Neural-network predictions for real and hypothetical materials.

Calculations on a MgSe₀.₇₅S₀.₂₅/In₀.₉₃₇₅Ga₀.₀₆₂₅As₀.₄₃₇₅P₀.₅₆₂₅ heterostructure, pseudomorphic on InP(001) with ML-HSE06 + SOC yield a predicted E_g(MgS₀.₂₅Se₀.₇₅) of 3.65 eV. With ML-HSE06 + SOC, we obtain for an AlSb/In₀.₁₈₇₅Al₀.₃₁₂₅Ga₀.₅Sb heterostructure, pseudomorphic on ZnTe(110) a predicted E_g(AlSb) of 1.35 eV. With ML-HSE06 + SOC, we obtain for an In₀.₃₇₅Al₀.₂₅Ga₀.₃₇₅As/AlSb₀.₆₂₅P₀.₃₇₅ heterostructure, pseudomorphic on In₀.₅Al₀.₅As(001) a predicted E_g(In₀.₃₇₅Al₀.₂₅Ga₀.₃₇₅As) of 1.03 eV. With ML-HSE06 + SOC, we obtain for a Zn₀.₃₁₂₅Hg₀.₆₈₇₅Te/CdTe heterostructure, pseudomorphic on CdSe₀.₂₅Te₀.₇₅(001) a predicted E_g(Hg₀.₆₈₇₅Zn₀.₃₁₂₅Te) of 0.237 eV.